These calculated values have been blurred a little, so none is exact.

Based on approximate r2SCAN, the energy of the highest saddle point for an impurity jump for vanadium migration by the vacancy mechanism in Nb (Im-3m, bcc, on Nb's site, paired with a vacancy of Nb) is estimated at about 0.4 eV.
For a system consisting of Sb substituting for As at the In0.25Ga0.75As/GaAs(001) heterointerface (1.56×10¹⁴ cm⁻²), the approximate r2SCAN impurity transfer energy from bulk GaAs to bulk In0.25Ga0.75As is about 0.1 eV.
Applied to the Si_Hf-Zr_Hf complex in ferroelectric orthorhombic HfO2, approximate r2SCAN gives the complex binding energy ((Si_Hf–Zr_Hf)^2- from Si_Hf^2- + Zr_Hf^0, energy cost of separating the pair) as about 0.22 eV.
For Sn in a void of the film (site 1, with 4 Ti and 5 Si as neighbours) at a contact of amorphous Ti0.50Si0.50 on Si, sample 23, the approximate r²SCAN (Ansatz, unrelaxed, spin orbit: False) electron barrier height shift is -0.19 eV.
For a Σ19(116) grain boundary in W, second form, with H for its roomy atom, approximate r2SCAN gives the GB segregation energy E_seg per defect as 1.3 eV.
Method: approximate HSE06; property: migration energy barrier E_m parallel to the (0 0 1) plane; structure: Zn migration by the interstitial mechanism in BeO (P63mc, wurtzite, charge +2); value: about 1.65 eV.
Next is the Zr3GeO8 (001)/monoclinic HfZrO4 (001) [ferroelectric hafnia (100)] heterojunction, where approximate r²SCAN+rVV10 with HSE06 band edges puts the conduction-band offset (film minus the substrate) at about 0.1 eV.
Checked the approximate r2SCAN energy of the highest saddle point for an impurity jump for vacancy-mediated Si diffusion on the Cd sublattice in CdTe (F-43m, zinc-blende, q = 0) and got 1.8 eV.
Note on the Fe-on-Al or Fe-on-Ga substitutional defect at the interface of Al0.25Ga0.75N on (0001) GaN (2.85×10¹⁴ cm⁻²): segregation energy from bulk Al0.25Ga0.75N with approximate r2SCAN is -0.04 eV.
The short answer is that the approximate HSE06 complex binding energy (neutral pair from neutral constituents, energy cost of separating the pair) for Si on La's site next to interstitial H in hexagonal La2O3 (P-3m1) is 3.71 eV.
The short answer is that the approximate r2SCAN lowest energy found relative to the nearest-neighbour configuration for defects 4.91 Å apart in charge state +2 for the Sn_In-Te_As complex in CuAu-I ordered In0.5Ga0.5As (P-4m2, alloy in an ordered configuration) is about -0.3 eV.
With the approximate HSE06 functional, the metastable transition level ε(+/2+) measured down from the CBM for the O_N-Sn_Ga complex in wurtzite GaN works out to about 0.7 eV.
For a bilayer with WSTe on top of SnSe2 (remark: unreliable, as it has next to no gap; this method failed a lab check: barrier for holes), the valence-band offset (bottom layer minus the top layer) at the approximate r²SCAN+rVV10 with HSE06 band edges level of theory is about -0.62 eV.
Estimated complex binding energy ((F_O–Va_O)^0 from F_O^0 + Va_O^0, energy cost of separating the pair) for the F_O-Va_O complex in α-quartz SiO2 (remark: the host may rearrange around F_O(0)) (approximate PBE0): about 0.4 eV.
Estimated conduction-band offset (top layer minus the bottom layer) for a bilayer with BN on top of InSe (approximate r²SCAN+rVV10 with HSE06 band edges): about 3.0 eV.
